Hf(SO$_{4}$)$_{2}$ (hafnium disulfate) (Pnma, no. 62) / ML-DFT (r2SCAN) / high-frequency relative permittivity 3.02
Sm$_{2}$O$_{2}$Te (I4/mmm, no. 139) / ML-DFT (r2SCAN) / high-frequency relative permittivity 6.33
SrCu$_{2}$ThS$_{4}$ (C2/m, no. 12) / ML-hybrid DFT (HSE06) / high-frequency relative permittivity 6.04
SrCd$_{3}$Ti$_{4}$O$_{12}$ (Pm, no. 6) / ML-hybrid DFT (HSE06) / high-frequency relative permittivity 5.51
Cs2NiGeO4 (I-4) / ML-DFT (r2SCAN) / electronic dielectric permittivity ε$_{el}$ (r2SCAN meta-GGA) 3.54
CuMnRuO$_{6}$ (C2/c, no. 15) / ML-hybrid DFT (HSE06) / high-frequency relative permittivity 9.8
Tl$_{2}$Sn(IO$_{3}$)$_{6}$ (R$\bar{3}$, no. 148) / ML-DFT (r2SCAN) / high-frequency relative permittivity 4.08
Er$_{3}$Al$_{3}$C$_{2}$O$_{5}$ (P2$_{1}$2$_{1}$2$_{1}$, no. 19) / ML-DFT (r2SCAN) / high-frequency relative permittivity 5.39